Rough figures, taken from calculations and perturbed at random

approximate DFT-HSE06 run on monoclinic Ga2O3, defect pair of a calcium substitutional on gallium and a magnesium substitutional on gallium (remark: the host may rearrange around Ca_Ga–Mg_Ga(+1)) finished: pair binding energy (positive = bound) for (Ca_Ga-Mg_Ga)¹⁺ from Ca_Ga¹⁺ + Mg_Ga⁰ = 0.55 eV
approximate DFT-HSE06 run on θ-Al2O3 in C2/m, vacancy-mediated chlorine diffusion on the oxygen sublattice, charge state +3 finished: ΔE_m ([0 1 0] direction) = 2.81 eV
approximate DFT-HSE06 run on diamond cubic Si in Fd-3m, defect pair of carbon at a substitutional site and a copper interstitial (remark: the host may rearrange around C_Si–Cu_i(-1)) finished: (1−/1+) thermodynamic transition level above the valence band edge = 0.87 eV
approximate DFT-HSE06 run on polar orthorhombic HfO2 in Pca2_1, defect pair of a zirconium substitutional on hafnium and a vacant hafnium site (remark: the host may rearrange around Zr_Hf–v_Hf(-1); Zr_Hf–v_Hf can rearrange into a lower defect) finished: (2−/1−) thermodynamic transition level above the valence band edge = 1.61 eV
approximate DFT-HSE06 run on monoclinic ZrO2 in P21/c, Ge on Zr's site next to a vacancy of Zr (remark: the host may rearrange around Ge_Zr–v_Zr(-2); the host may rearrange around v_Zr(-2); v_Zr can rearrange into a lower defect) finished: pair binding energy (positive = bound) for (Ge_Zr-Va_Zr)²⁻ from Ge_Zr⁰ + Va_Zr²⁻ = 0.67 eV
approximate DFT-r2SCAN run on zinc blende AlAs in F-43m, N_i diffusion, charge state 0, unpaired electrons: 1 finished: E_mig for 3D diffusion = 2.14 eV
approximate DFT-HSE06 run on diamond-cubic Ge, defect pair of nitrogen at a substitutional site and silicon at a substitutional site finished: (0/1+) thermodynamic transition level above the valence band edge = 0.13 eV
approximate DFT-HSE06 run on α-quartz SiO2 in P3221, F on O's site next to interstitial H finished: pair binding energy (positive = bound) for E_F = E_v + E_g/2 = 1.27 eV
approximate DFT-HSE06 run on rhombohedral LaAlO3 in R-3c, defect pair of a hafnium substitutional on aluminum and a vacant lanthanum site (remark: the host may rearrange around Hf_Al–v_La(+2); a lower state of Hf_Al–v_La(+2) may be missing) finished: pair binding energy (positive = bound) for (Hf_Al-Va_La)²⁺ from Hf_Al¹⁺ + Va_La¹⁺ = 0.54 eV
approximate DFT-HSE06 run on 4H-SiC, defect pair of a boron substitutional on silicon and a gallium substitutional on silicon finished: pair binding energy (positive = bound) for (B_Si-Ga_Si)²⁻ from B_Si¹⁻ + Ga_Si¹⁻ = -0.4 eV
approximate DFT-HSE06 run on c-BN, defect pair of a magnesium substitutional on boron and a vacant nitrogen site (remark: v_N can rearrange into a lower defect) finished: pair binding energy (positive = bound) for (Mg_B-Va_N)²⁻ from Mg_B¹⁻ + Va_N¹⁻ = 3.06 eV
approximate DFT-HSE06 run on 2H-MoS2 in P63/mmc, W on Mo's site next to interstitial H finished: (0/1+) thermodynamic transition level above the valence band edge = 1.03 eV
approximate DFT-HSE06 run on cubic diamond (C), defect pair of arsenic at a substitutional site and a carbon interstitial finished: (1+/2+) thermodynamic transition level below the conduction band edge = 5.1 eV
approximate DFT-r2SCAN run on Sc2O3 in Ia-3, N migration by the interstitial mechanism, bixbyite, charge -3 (remark: In r2SCAN a form with the displaced host atom further from the guest, or the host further rearranged, lies up to 0.3 eV below the lowest compact form) finished: E_mig for 3D diffusion = 1.98 eV
approximate DFT-HSE06 run on anatase TiO2 in I41/amd, N on O's site next to Y on Ti's site (remark: N_O–Y_Ti(+4) has rearranged away from the named sites; N_O–Y_Ti(+4) may not be converged; the host may rearrange around N_O–Y_Ti(+4)) finished: (1+/4+) thermodynamic transition level above the valence band edge = 2.22 eV
approximate DFT-HSE06 run on cubic Y2O3, defect pair of a fluorine substitutional on oxygen and a vacant oxygen site finished: pair binding energy (positive = bound) for (F_O-Va_O)³⁺ from F_O¹⁺ + Va_O²⁺ = -0.16 eV